Estimated by a model fitted to DFT

Mo3Ga(100) (Pm-3n) deposited on Ba3Nb2O8(01-12) (R-3m) by ML-predicted r2SCAN+rVV10 (remark: this method failed a lab check: work of separation) -> work of separation 1.25 J/m²
VB2(10-11) (P6/mmm) deposited on SiGe(110) (F-43m) by ML-predicted r2SCAN+rVV10 (remark: this method failed a lab check: work of separation) -> work of separation 2.11 J/m²
Tc(0001) (P63/mmc) deposited on YI3(0001) (R-3) by ML-predicted r2SCAN+rVV10 (remark: this method failed a lab check: work of separation) -> work of separation 0.55 J/m²
CeO2(111) (Fm-3m) deposited on Na4OI2(001) (I4/mmm) by ML-predicted r2SCAN+rVV10 -> work of separation 0.28 J/m²
P-31c Ti3O(10-11) on Pm-3m HoTl(110) by ML-predicted r2SCAN+rVV10 -> work of separation 2.89 J/m²
Ti2InN(0001) (P63/mmc) deposited on MgO2H2(0001) (P-3m1) by ML-predicted r2SCAN+rVV10 (remark: this method failed a lab check: work of separation) -> work of separation 0.46 J/m²
Sc(0001) on top of NbN(001) by ML-predicted r2SCAN+rVV10 (remark: this method has passed no lab check, and failed one on pairs that react) -> work of separation 3.19 J/m²
Rh2P(100) (Fm-3m) deposited on Sb2S3(100) (Pnma) by ML-predicted r2SCAN+rVV10 (remark: this method failed a lab check: work of separation) -> work of separation 2.57 J/m²
TaO2(110) (P42/mnm) deposited on HfH2(101) (I4/mmm) by ML-predicted r2SCAN+rVV10 -> work of separation 1.9 J/m²
Cmcm CaAg(001) on Fm-3m ZrB12(100) by ML-predicted r2SCAN+rVV10 -> work of separation 2.35 J/m²
AcOBr(001) (P4/nmm) deposited on AgInO2(01-12) (R-3m) by ML-predicted r2SCAN+rVV10 -> work of separation 0.36 J/m²
Co2Si(001) (Pnma) deposited on ZnTe(110) (F-43m) by ML-predicted r2SCAN+rVV10 (remark: this method failed a lab check: work of separation) -> work of separation 1.67 J/m²